Estimates from a network trained on simulations (not calculations).

[ML-r2SCAN+U and HSE06] BiCu₇O₁₂ (Im3̄): electronic permittivity = 15.8
[ML-DFT-r2SCAN] Ca₄Y₃Sc₄InO₁₆ (P1̄): electronic permittivity = 4.03
[ML-DFT-HSE06] AgMoO₃F (P2₁/m): electronic permittivity = 4.24
[ML-DFT-r2SCAN] La₈Sn₁₀Si₈O₁₃ (P3̄m1): electronic permittivity = 9.1
[ML-r2SCAN and r2SCAN+rVV10] Mg(BF4)2 (C2/c): electronic permittivity = 1.86
[ML-DFT-HSE06] Mg3BiSb (P21/m): electronic permittivity = 10.5
[ML-DFT-r2SCAN] Ca2SBr2 (R-3m): electronic permittivity = 3.53
[ML-DFT-r2SCAN] MgAlH₅ (C2/c): electronic permittivity by r2SCAN = 3.76
[ML-r2SCAN+U] LiSc₂Mn₃GeO₁₀ (R3̄): electronic permittivity = 4.93
[ML-DFT-r2SCAN] K₄Sr₂Tm₄WO₁₃ (Cc): electronic permittivity = 3.58
[ML-r2SCANh] CdGa₂SiAs₄ (I4̄2m): electronic permittivity = 10.8
[ML-r2SCAN and r2SCAN+rVV10] Ba₃SrZn₂Sn₂Te₈ (P2₁/c): electronic permittivity = 8.5
[ML-DFT-HSE06] CdSn₃O₇ (R3̄m): electronic permittivity = 3.79
[ML-DFT-HSE06] Rb₃BaCaCr₂Cl₇F₆ (P1̄): electronic permittivity = 2.53
[ML-r2SCANh] PbSi₂O₅ (Pnma): electronic permittivity = 3.02
[ML-DFT-HSE06] CoNp(PO4)2 (P21/m): electronic permittivity = 3.33
[ML-DFT-HSE06] BaCaMg₂Se₂S₂ (R3m): electronic permittivity = 4.62
[ML-DFT-r2SCAN] GdAlIn₂O₆ (P1̄): electronic permittivity by r2SCAN = 4.03
[ML-DFT-HSE06] ordered Ti₀.₅Hf₀.₅O₂ (R3̄m): electronic permittivity = 5.17
[ML-r2SCAN+U and HSE06] AgNb(SO₄)₂ (R3̄): electronic permittivity = 3.29
[ML-DFT-r2SCAN] Tl₃SrBaTa₃S₁₄ (R3̄m): electronic permittivity by r2SCAN = 7.64
[ML-DFT-HSE06] BaGdSi4N7 (P63mc): electronic permittivity = 4.77
[ML-DFT-r2SCAN] KRbB42H36 (P63/m): electronic permittivity = 2.61
[ML-r2SCAN+U and HSE06] Fe₂Pt₂O₇ (P321): electronic permittivity = 7.68
[ML-DFT-r2SCAN] scandium trifluoride (ScF₃) (Pnma): electronic permittivity = 2.53
[ML-DFT-HSE06] FeGa2Al (P-421m): electronic permittivity = 20.0
[ML-r2SCAN and r2SCAN+rVV10] Na₃InSb₃P (C2/m): electronic permittivity = 10.6
[ML-DFT-r2SCAN] ErSF (P2₁/m): electronic permittivity = 4.62
[ML-DFT-r2SCAN] K₂LaPrSe₄O₁₆ (P1̄): electronic permittivity = 2.88
[ML-DFT-HSE06] C4H7N2O3PZn (P212121): electronic permittivity = 2.60
[ML-DFT-HSE06] TiN₂O₆F₂ (P3̄m1): electronic permittivity = 2.75
[ML-r2SCAN+U+rVV10 and HSE06] Sr3Lu2O5Br2 (I4/mmm): electronic permittivity = 3.44